I41/amd WB(001) on F-43m TiNiSn(110) | ML-r²SCAN+rVV10 with HSE06 band edges (remark: this method failed a lab check) | n-SBH: -0.03 eV
tetragonal CoSn2 (100) contact on cubic Mg2Sn (111) | ML-r²SCAN+rVV10 with HSE06 band edges (remark: this method failed a lab check) | n-SBH: 0.16 eV
P6/mmm SrAg5(0001) on Fm-3m CaS(100) | ML-r²SCAN+rVV10 with HSE06 band edges (remark: this method failed a lab check) | n-SBH: 0.82 eV
hexagonal Zr (0001) contact on cubic CaO (100), lattice match 2 | ML-r²SCAN+rVV10 with HSE06 band edges (remark: this method failed a lab check) | n-SBH: 1.04 eV
Pm-3m LaPd3(110) on P63mc BeO(11-20) | ML-r²SCAN+rVV10 with HSE06 band edges (remark: this method failed a lab check) | n-SBH: 4.84 eV
hexagonal Ni3N (10-11) contact on InSe (0001) [P-6m2] | ML-r²SCAN+rVV10 with HSE06 band edges (remark: this method failed a lab check) | n-SBH: 0.25 eV
tetragonal Sn (110) contact on trigonal Hf2N2S (0001) | ML-r²SCAN+rVV10 with HSE06 band edges (remark: this method failed a lab check) | n-SBH: 0.11 eV
cubic NbN (100) contact on orthorhombic Ag2GeO3 (001) | ML-r²SCAN+rVV10 with HSE06 band edges (remark: this method failed a lab check) | n-SBH: 0.03 eV
orthorhombic MoP2 (010) contact on rhombohedral KNdS2 (0001) | ML-r²SCAN+rVV10 with HSE06 band edges (remark: this method failed a lab check; 4f levels left out) | n-SBH: 2.84 eV
hexagonal Be (0001) contact on cubic CuI (110) | ML-r²SCAN+rVV10 with HSE06 band edges (remark: this method failed a lab check) | n-SBH: 1.75 eV
hexagonal ZrB2 (0001) contact on rhombohedral CuInO2 (01-12) | ML-r²SCAN+rVV10 with HSE06 band edges (remark: this method failed a lab check) | n-SBH: 0.17 eV
orthorhombic V6Si5 (010) contact on tetragonal Cu2ZnGeSe4 (001) | ML-r²SCAN+rVV10 with HSE06 band edges (remark: this method failed a lab check) | n-SBH: 0.24 eV
cubic ZrIr3 (100) contact on cubic AlAs (110) | ML-r²SCAN+rVV10 with HSE06 band edges (remark: this method failed a lab check) | n-SBH: 0.83 eV
cubic YP (100) contact on tetragonal AgGaS2 (110) | ML-r²SCAN+rVV10 with HSE06 band edges (remark: this method failed a lab check) | n-SBH: 0.99 eV
P4/mmm FeNi(100) on I4/mcm SrS2(112) | ML-r²SCAN+rVV10 with HSE06 band edges (remark: this method failed a lab check) | n-SBH: 1.35 eV
monoclinic MoO2 (10-1) contact on hexagonal BN (0001) | ML-r²SCAN+rVV10 with HSE06 band edges (remark: this method failed a lab check) | n-SBH: 4.03 eV
cubic LiZn (111) contact on rhombohedral RbErO2 (0001) | ML-r²SCAN+rVV10 with HSE06 band edges (remark: this method failed a lab check; 4f levels left out) | n-SBH: 4.49 eV
cubic Al (100) contact on monoclinic HfS3 (001) | ML-r²SCAN+rVV10 with HSE06 band edges (remark: this method failed a lab check) | n-SBH: 0.22 eV
cubic LaRh2 (100) contact on tetragonal WO3 (001) | ML-r²SCAN+rVV10 with HSE06 band edges (remark: this method failed a lab check) | n-SBH: -0.84 eV
orthorhombic Pd3Te2 (010) contact on TiO2 (101) [I4_1/amd] | ML-r²SCAN+rVV10 with HSE06 band edges (remark: this method failed a lab check) | n-SBH: 0.24 eV
hexagonal ZrB2 (10-11) contact on rhombohedral Ca2Pt3O8 (0001) | ML-r²SCAN+rVV10 with HSE06 band edges (remark: this method failed a lab check) | n-SBH: 1.33 eV
hexagonal RhTe (10-10) contact on cubic HoAuSn (100) | ML-r²SCAN+rVV10 with HSE06 band edges (remark: this method failed a lab check; 4f levels left out) | n-SBH: 0.17 eV
I4/mmm NbPd3(001) on I-42d MgSiAs2(110) | ML-r²SCAN+rVV10 with HSE06 band edges (remark: this method failed a lab check) | n-SBH: 0.69 eV
cubic Au (100) contact on orthorhombic Sr2Ta2O7 (010) | ML-r²SCAN+rVV10 with HSE06 band edges (remark: this method failed a lab check) | n-SBH: 1.17 eV